Surrogate-model predictions

## ordered Hf₀.₅Zr₀.₅O₂ [Pc, monoclinic], complex formed by a Ta atom occupying a Hf lattice site and a Ge atom occupying a Hf lattice site, an ordered alloy
ML-HSE06 results
binding energy (positive if they attract) (between neutral defects): 0.48 eV

## diamond cubic Si [Fd-3m], Pd on Si's site next to Pd on Si's site
ML-HSE06 results
binding energy (positive if they attract) (Pd_Si(-1) + Pd_Si(-1) → Pd_Si–Pd_Si(-2)): 1.04 eV

## CuAu-type In₀.₅Ga₀.₅As, complex formed by Li in an interstitial position and a P atom occupying an In lattice site, an ordered alloy
ML-HSE06 results
binding energy (positive if they attract) (P_In(0) + Li_i(+1) → P_In–Li_i(+1)): 0.36 eV

## C [Fd-3m], Te on C's site next to interstitial H
ML-predicted HSE06 results
binding energy (positive if they attract) (between neutral defects): 1.81 eV

## HfO2 [Pca21], F on O's site next to interstitial Na
ML-HSE06 results
binding energy (positive if they attract) (Fermi level at the conduction band's bottom): 0.91 eV

## corundum (Al₂O₃), complex formed by F in an interstitial position and a Cl atom occupying an O lattice site
estimated HSE06 results
binding energy (positive if they attract) (Fermi level at mid-gap): 1.05 eV

## wurtzite BeO [P6₃mc, hexagonal], complex formed by a Fe atom occupying a Be lattice site and a C atom occupying an O lattice site
ML-estimated HSE06 results
binding energy (positive if they attract) (C_O(+2) + Fe_Be(+1) → C_O–Fe_Be(+3)): 0.58 eV

## sinoite (Si₂N₂O), complex formed by a Ti atom occupying a Si lattice site and a Sc atom occupying a Si lattice site
ML-predicted HSE06 results
binding energy (positive if they attract) (between neutral defects): 0.37 eV

## α-quartz SiO₂, complex formed by an O interstitial and F in an interstitial position
estimated HSE06 results
binding energy (positive if they attract) (Fermi level at the valence band's top): 0.52 eV

## monoclinic ZrO2 [P21/c], C on O's site next to Fe on Zr's site
ML-HSE06 results
binding energy (positive if they attract) (Fermi level at mid-gap): 2.58 eV

## 2H-MoS₂ [P6₃/mmc, hexagonal], complex formed by Co in an interstitial position and an O atom occupying a S lattice site
ML-HSE06 results
binding energy (positive if they attract) (O_S(0) + Co_i(+1) → O_S–Co_i(+1)): 0.11 eV

## 2H-AlN, complex formed by Co in an interstitial position and a S atom occupying a N lattice site
ML-estimated HSE06 results
binding energy (positive if they attract) (S_N(+1) + Co_i(+2) → S_N–Co_i(+3)): -1.37 eV

## diamond-cubic Ge [Fd-3m], O on Ge's site next to O on Ge's site
ML-estimated HSE06 results
binding energy (positive if they attract) (O_Ge(0) + O_Ge(0) → O_Ge–O_Ge(0)): 2.57 eV

## wurtzite ZnO, complex formed by vanadium in an interstitial position and a Sc atom occupying a Zn lattice site
surrogate HSE06 results
binding energy (positive if they attract) (Sc_Zn(+1) + vanadium_i(+3) → Sc_Zn–vanadium_i(+4)): -1.45 eV

## wurtzite GaN [P63mc], Cl on N's site next to interstitial Co
estimated HSE06 results
binding energy (positive if they attract) (Cl_N(+2) + Co_i(+1) → Cl_N–Co_i(+3)): -1.08 eV

## beta-Ga₂O₃ [C2/m, monoclinic], complex formed by a Si atom occupying a Ga lattice site and an As atom occupying an O lattice site
ML-HSE06 results
binding energy (positive if they attract) (As_O(0) + Si_Ga(+1) → As_O–Si_Ga(+1)): -0.05 eV

## rutile GeO₂ [P4₂/mnm, tetragonal], complex formed by a Sn atom occupying a Ge lattice site and an As atom occupying a Ge lattice site
ML-HSE06 results
binding energy (positive if they attract) (Fermi level at mid-gap): 0.03 eV

## cubic In₂O₃, complex formed by Co in an interstitial position and a La atom occupying an In lattice site
ML-predicted HSE06 results
binding energy (positive if they attract) (La_In(0) + Co_i(+2) → La_In–Co_i(+2)): 0.13 eV

## zinc-blende GaSb [F-43m], Te on Sb's site next to interstitial H
ML-predicted HSE06 results
binding energy (positive if they attract) (Te_Sb(+1) + H_i(-1) → Te_Sb–H_i(0)): 0.69 eV

## rock-salt MgO, complex formed by Na in an interstitial position and an Al atom occupying a Mg lattice site
ML-HSE06 results
binding energy (positive if they attract) (Al_Mg(+1) + Na_i(+1) → Al_Mg–Na_i(+2)): -0.35 eV

## cubic Sc2O3 [Ia-3], C on O's site next to C on Sc's site
ML-estimated HSE06 results
binding energy (positive if they attract) (Fermi level at mid-gap): 3.91 eV

## zinc-blende GaP, complex formed by O in an interstitial position and a P vacancy defect
estimated HSE06 results
binding energy (positive if they attract) (v_P(+1) + O_i(0) → v_P–O_i(+1)): 1.49 eV

## h-BN, complex formed by antisite N on the B sublattice and an As atom occupying a N lattice site
ML-HSE06 results
binding energy (positive if they attract) (Fermi level at the conduction band's bottom): 3.33 eV

## zinc-blende ZnTe, complex formed by Cr in an interstitial position and C in an interstitial position
ML-estimated HSE06 results
binding energy (positive if they attract) (Fermi level at the valence band's top): 0.13 eV

## 4H-SiC [P63mc], Be on Si's site next to Sb on Si's site
estimated HSE06 results
binding energy (positive if they attract) (Be_Si(-2) + Sb_Si(+1) → Be_Si–Sb_Si(-1)): 1.03 eV

## cubic InP [F-43m, cubic], complex formed by an In vacancy defect and a B atom occupying an In lattice site
ML-HSE06 results
binding energy (positive if they attract) (between neutral defects): 0.16 eV

## zinc-blende Si₀.₅Ge₀.₅ [F-43m, cubic], complex formed by H in an interstitial position and an As atom occupying a Ge lattice site, an ordered alloy
ML-HSE06 results
binding energy (positive if they attract) (Fermi level at the conduction band's bottom): 0.65 eV

## cubic ZnSe, complex formed by a Se vacancy defect and a W atom occupying a Zn lattice site
ML-predicted HSE06 results
binding energy (positive if they attract) (W_Zn(+2) + v_Se(+2) → W_Zn–v_Se(+4)): -1.5 eV

## hexagonal La₂O₃, complex formed by a La interstitial and Fe in an interstitial position
ML-HSE06 results
binding energy (positive if they attract) (Fe_i(0) + La_i(+1) → Fe_i–La_i(+1)): 0.56 eV

## α-SnO [P4/nmm, tetragonal], complex formed by a Ga atom occupying a Sn lattice site and an As atom occupying a Sn lattice site
surrogate HSE06 results
binding energy (positive if they attract) (between neutral defects): 0.61 eV

## 2H-WSe2 [P63/mmc], Re on W's site next to Si on Se's site
ML-HSE06 results
binding energy (positive if they attract) (Fermi level at the valence band's top): 0.3 eV

## HfSiO4 [I41/amd], F on O's site next to Y on Hf's site
ML-HSE06 results
binding energy (positive if they attract) (between neutral defects): 6.56 eV